| formula | space group | system | method | remark | result |
|---|---|---|---|---|---|
| tetragonal CoMgLa2Sb | P4/mmm | - | ML-r²SCAN+rVV10 | - | shear modulus 35 GPa |
| orthorhombic Al2ZnSiN4 | Pnma | Si_Al–Al_Si double antisite, charge: 0 | ML-r2SCAN | - | swap energy ΔE_swap for two nearby atoms 0.7 eV |
| cubic Pd26La3Se5S24 | Pm-3 | (211)-oriented surface | ML-r2SCAN | - | E_ads of CO (r2SCAN) -1.3 eV |
| monoclinic Mg2P2O7 | P2_1/c | (11-1)-oriented surface | ML-r2SCAN | - | IP 7.6 eV |
| glassy W5Fe2B2C | - | - | ML-r2SCAN | a learned potential made the glass | ΔEf 0.2 eV per atom |
| crystalline Ta3NbC4 on amorphous HfSiO4 with 4.5 O/nm² between them | - | - | ML-r2SCAN | a learned potential made the glass; this method failed a lab check | gate electrode EWF 4.4 eV |
| tetragonal Ga2ZnSiN4 | I-42m | lithium substitutional on zinc | ML-r²SCAN with HSE06 band edges | further charges may be stable | (0/-1) defect level above the top of the valence band 0.7 eV |
| monolayer WS2 on Rh(111) | - | - | ML-r²SCAN+rVV10 | - | rigid work of separation 1.4 J m-2 |
| monoclinic Au2CuF8 | C2/m | (221)-oriented surface, from the bulk band edges | ML-HSE06 | - | IP 9.7 eV |
| (Lu0.61La0.39)2O3 glass | - | - | ML-r²SCAN+rVV10 | a learned potential made the glass | ρ 7.9 g/cm3 |
| glassy Co-Fe-P (33 at.% Fe and 18 at.% P, balance Co) | - | - | ML-r2SCAN | a learned potential made the glass | ΔEf -0.1 eV per atom |
| CsCuO(110)/KMnF3(111) junction, lattice match 2 | - | - | ML-r²SCAN+rVV10 with HSE06 band edges | - | band offset VBM(CsCuO) − VBM(KMnF3) 2.6 eV |
| triclinic AlLiSiTe4 | P1 | - | ML-r²SCAN+rVV10 | without LO-TO splitting | ω_max(Γ) 404 cm^-1 |
| hexagonal W5B2C4 | P6_3/mmc | - | ML-PBEsol | - | room-temperature resistivity 17 μΩ·cm |
| orthorhombic CaBaSi | Pnma | (101)-oriented surface, from the bulk band edges | ML-HSE06 | - | IP 2.5 eV |
| Rh(001) on SnO2(101) (rutile structure) | - | - | ML-r²SCAN+rVV10 with HSE06 band edges | - | n-SBH 0.3 eV |
| trigonal SnAg2Ca3 | P-3m1 | (0001)-oriented surface | ML-r2SCAN | - | work function φ 2.6 eV |
| orthorhombic HfP2Se7 | Fdd2 | (100)-oriented surface | ML-r²SCAN+rVV10 | - | surface energy σ 0.3 J m-2 |
| rhombohedral MnPoF2 | R-3m | - | ML-r²SCAN+U+rVV10 | - | free-carrier plasma frequency 5.9 eV |
| amorphous Si73Ni27 oxynitride with 30% N | - | - | ML-r²SCAN+rVV10 | a learned potential made the glass | ρ 3.0 g/cm3 |
| (W,Dy)Ox-inserted amorphous SiO2/HfO2 (inserted cations: 75% W, 25% Dy) | - | - | ML-r2SCAN | a learned potential made the glass; this method failed a lab check; the HfO2 is largely crystalline | Vth change -0.20 V |
| HoMg(100) grown on Sb2Te2Se(0001) | - | - | ML-r²SCAN+rVV10 | this method failed a lab check | work of separation W_sep 2.6 J m-2 |
| orthorhombic Ti3GeO8 | Cmmm | (100)-oriented surface | ML-r2SCAN | - | IP 7.7 eV |
| cubic MoWTaTi | F-43m | (100)-oriented surface | ML-r2SCAN | - | work function φ 3.7 eV |